{"formula": "ordered AlP0.25As0.75", "sg": "P-31m", "xc": "ML-HSE06 with spin-orbit coupling where it matters, over all directions", "effective mass of electrons [m_e]": 0.34}
{"formula": "Cs3H5P4O14", "sg": "C2/c", "xc": "ML-r²SCAN", "effective mass of electrons [m_e]": 0.50}
{"formula": "CaGa2(NH2)8", "sg": "Pc", "xc": "ML-r2SCAN+rVV10", "effective mass of electrons [m_e]": 0.49}
{"formula": "SbPoBr", "sg": "P3m1", "xc": "ML-r2SCAN+rVV10", "effective mass of electrons [m_e]": 0.141}
{"formula": "Ca2BN2Cl", "sg": "Pnma", "xc": "ML-r²SCAN", "effective mass of electrons [m_e]": 0.53}
{"formula": "Co5O4(NbO4)2", "sg": "C2", "xc": "ML-r2SCAN+U", "effective mass of electrons [m_e]": 5.1}
{"formula": "Cs2NpF8", "sg": "Pnnm", "xc": "ML-r2SCAN+U", "effective mass of electrons [m_e]": 36}
{"formula": "RbCuIBr6", "sg": "P1", "xc": "ML-r2SCAN+rVV10", "effective mass of electrons [m_e]": 8.1}
{"formula": "SbO(ClO3)", "sg": "Pca2_1", "xc": "ML-r2SCAN+rVV10", "effective mass of electrons [m_e]": 0.67}
{"formula": "ZnSi3ON4", "sg": "Cc", "xc": "ML-r²SCAN", "effective mass of electrons [m_e]": 0.45}
{"formula": "ordered Zn0.25Cd0.75Te0.5S0.5", "sg": "I-42d", "xc": "ML-r2SCAN+rVV10", "effective mass of electrons [m_e]": 0.133}
{"formula": "Na2SbF5·Mg2O", "sg": "Cmcm", "xc": "ML-r²SCAN", "effective mass of electrons [m_e]": 0.73}
{"formula": "Nb3SbBrO8F24", "sg": "Pc", "xc": "ML-r2SCAN+rVV10", "effective mass of electrons [m_e]": 26.0}
{"formula": "Ba2Sr4Zr3Se3O18", "sg": "Fm-3m", "xc": "ML-r²SCAN", "effective mass of electrons [m_e]": 0.73}
{"formula": "GdHg8Zn7PSe8S7", "sg": "R3m", "xc": "ML-r2SCAN+rVV10", "effective mass of electrons [m_e]": 0.102}
{"formula": "C8H18N2O9", "sg": "P2/c", "xc": "ML-r2SCAN+rVV10, without spin-orbit coupling, over all directions", "effective mass of electrons [m_e]": 6.9}
{"formula": "Fe3O3(NbO4)", "sg": "Cmc2_1", "xc": "ML-r2SCAN+U", "effective mass of electrons [m_e]": 15.2}
{"formula": "OsAs2P2", "sg": "P21/c", "xc": "ML-HSE06 with spin-orbit coupling where it matters, over all directions", "effective mass of electrons [m_e]": 0.55}
{"formula": "Na2Mn2CrS6", "sg": "P-1", "xc": "ML-r²SCAN", "effective mass of electrons [m_e]": 1.68}
{"formula": "SmErIn3O8", "sg": "P-1", "xc": "ML-r²SCAN", "effective mass of electrons [m_e]": 0.70}
{"formula": "K2NaBi", "sg": "Cmcm", "xc": "ML-r2SCAN+rVV10", "effective mass of electrons [m_e]": 0.109}
{"formula": "Ba3U2PuO9", "sg": "C2/m", "xc": "ML-r²SCAN", "effective mass of electrons [m_e]": 6.4}
{"formula": "InCr2F12", "sg": "P-1", "xc": "ML-r2SCAN+U+rVV10", "effective mass of electrons [m_e]": 16.9}
{"formula": "Nd6NpO12", "sg": "R-3", "xc": "ML-r²SCAN", "effective mass of electrons [m_e]": 19.7}
{"formula": "KDyCdSi4Te3Se6", "sg": "P4mm", "xc": "ML-HSE06 + spin-orbit coupling", "effective mass of electrons [m_e]": 0.45}
{"formula": "Cs13Sc3Zn6Sn2P14", "sg": "Ibam", "xc": "ML-r2SCAN+rVV10", "effective mass of electrons [m_e]": 1.11}
{"formula": "CaLaSbTe", "sg": "R3m", "xc": "ML-r2SCAN+rVV10", "effective mass of electrons [m_e]": 0.34}
{"formula": "Mn3Ta2O8", "sg": "I4_1/a", "xc": "ML-r2SCAN+U", "effective mass of electrons [m_e]": 3.4}
{"formula": "BaCr2O6", "sg": "Cmcm", "xc": "ML-r2SCAN+U", "effective mass of electrons [m_e]": 8.2}
{"formula": "Sr3SnVO7", "sg": "I4mm", "xc": "ML-r2SCAN+U", "effective mass of electrons [m_e]": 4.0}
{"formula": "C28H40Cl4B2Nb", "sg": "P1", "xc": "ML-r2SCAN+rVV10", "effective mass of electrons [m_e]": 19.6}
{"formula": "K2W3O9(SeO3)", "sg": "P-1", "xc": "ML-r²SCAN", "effective mass of electrons [m_e]": 4.7}